Within ML-HSE06 + spin-orbit coupling, the Si₀.₀₆₂₅Ge₀.₉₃₇₅/Si₀.₇₈₁₂₅Ge₀.₂₁₈₇₅ heterojunction on Si₀.₀₉₃₇₅Ge₀.₉₀₆₂₅(001) (remark: this method failed a lab check) is found to have a hole barrier from the first layer into the second of 0.40 eV.
the In₀.₂₅Ga₀.₇₅As₀.₇₅Sb₀.₂₅/GaAs₀.₂₅Sb₀.₇₅ heterojunction on GaAs₀.₂₅Sb₀.₇₅(001) was studied in ML-HSE06 + spin-orbit coupling (remark: this method failed a lab check), where its hole barrier from the first layer into the second equals -0.19 eV.